These calculated values have been blurred a little, so none is exact

| crystal | symmetry | system | theory | remark | result |
|---|---|---|---|---|---|
| baddeleyite-type hafnium dioxide | - | W–O complex (W<sub>Hf</sub>–O<sub>i</sub>) | approximate DFT-HSE06 | the host may rearrange around W_Hf–O_i(-3); the host may rearrange around W_Hf–O_i(-4) | (4−/3−) thermodynamic transition level above the valence band edge 5.73 eV |
| 2H-MoS2 | P63/mmc | F on S's site next to Ti on Mo's site | approximate DFT-HSE06 | - | (1−/0) thermodynamic transition level above the valence band edge 0.07 eV |